Within ML-r2SCAN meta-GGA, Al1 Bi1 Cu1 Li1 Rb1 S5(100) (space group P2221, no. 17) is found to have an ionization potential of 4.87 eV.